{"formula": "Sr5Si3 contact to ZnO(000-1)", "xc": "ML-r2SCAN with HSE06 band edges", "remark": "this method failed a lab check", "n-type barrier height [eV]": 0.12}
{"formula": "YAg contact to SiGe(110)", "xc": "ML-r2SCAN with HSE06 band edges", "remark": "this method failed a lab check", "n-type barrier height [eV]": 0.55}
{"formula": "ErPt3 on Ga2AsSb(001)", "xc": "ML-r2SCAN with HSE06 band edges", "remark": "this method failed a lab check; 4f levels left out", "n-type barrier height [eV]": 0.15}
{"formula": "LaPd3 contact to InAlP2(001)", "xc": "ML-r2SCAN with HSE06 band edges", "remark": "this method failed a lab check", "n-type barrier height [eV]": 1.06}
{"formula": "Ba contact to β-Ga2O3(-201)", "xc": "ML-r2SCAN with HSE06 band edges", "remark": "this method failed a lab check", "n-type barrier height [eV]": -0.35}
{"formula": "TaV2 contact to CdSe(000-1)", "xc": "ML-r2SCAN with HSE06 band edges", "remark": "this method failed a lab check", "n-type barrier height [eV]": 0.17}
{"formula": "PtGe2 contact to SiGe(110)", "xc": "ML-r2SCAN with HSE06 band edges", "remark": "this method failed a lab check", "n-type barrier height [eV]": 0.88}
{"formula": "PtSn4 contact to Si(001)", "xc": "ML-r2SCAN with HSE06 band edges", "remark": "this method failed a lab check", "n-type barrier height [eV]": 0.63}
{"formula": "Nb2Se3 contact to In2AsP(001)", "xc": "ML-r2SCAN with HSE06 band edges", "remark": "this method failed a lab check", "n-type barrier height [eV]": 0.06}
{"formula": "TiPdGe contact to ZnS(001)", "xc": "ML-r2SCAN with HSE06 band edges", "remark": "this method failed a lab check", "n-type barrier height [eV]": 1.13}
{"formula": "PdH contact to InGaP2(110)", "xc": "ML-r2SCAN with HSE06 band edges", "remark": "this method failed a lab check", "n-type barrier height [eV]": 0.90}
{"formula": "Au2Ga contact to Si(111)", "xc": "ML-r2SCAN with HSE06 band edges", "remark": "this method failed a lab check", "n-type barrier height [eV]": 0.77}
{"formula": "LaS contact to CdZnTe2(001)", "xc": "ML-r2SCAN with HSE06 band edges", "remark": "this method failed a lab check", "n-type barrier height [eV]": 0.49}
{"formula": "ZrOs contact to AlGaN2(0001)", "xc": "ML-r2SCAN with HSE06 band edges", "remark": "this method failed a lab check", "n-type barrier height [eV]": 1.11}
{"formula": "VIr3 contact to c-BN(110)", "xc": "ML-r2SCAN with HSE06 band edges", "remark": "this method failed a lab check", "n-type barrier height [eV]": 3.26}
{"formula": "NiSb on 3C-SiC(001)", "xc": "ML-r2SCAN with HSE06 band edges", "remark": "this method failed a lab check", "n-type barrier height [eV]": 0.65}
{"formula": "Cr3Ga contact to InGaAs2(001)", "xc": "ML-r2SCAN with HSE06 band edges", "remark": "this method failed a lab check", "n-type barrier height [eV]": -0.04}
{"formula": "VNi2 contact to BAs(001)", "xc": "ML-r2SCAN with HSE06 band edges", "remark": "this method failed a lab check", "n-type barrier height [eV]": 1.28}
{"formula": "ZrGe contact to SiGe(001)", "xc": "ML-r2SCAN with HSE06 band edges", "remark": "this method failed a lab check", "n-type barrier height [eV]": 0.57}
{"formula": "Pd3Sn contact to c-BN(110)", "xc": "ML-r2SCAN with HSE06 band edges", "remark": "this method failed a lab check", "n-type barrier height [eV]": 2.54}
{"formula": "PtIn2 contact to Ge(111)", "xc": "ML-r2SCAN with HSE06 band edges", "remark": "this method failed a lab check", "n-type barrier height [eV]": 0.71}
{"formula": "MgGa2 contact to SiGe(110)", "xc": "ML-r2SCAN with HSE06 band edges", "remark": "this method failed a lab check", "n-type barrier height [eV]": 0.76}
{"formula": "Cu3Se2 on AlGaN2(10-10)", "xc": "ML-r2SCAN with HSE06 band edges", "remark": "this method failed a lab check", "n-type barrier height [eV]": 2.19}
{"formula": "Pt3Te4 contact to GaN(10-10)", "xc": "ML-r2SCAN with HSE06 band edges", "remark": "this method failed a lab check", "n-type barrier height [eV]": 1.57}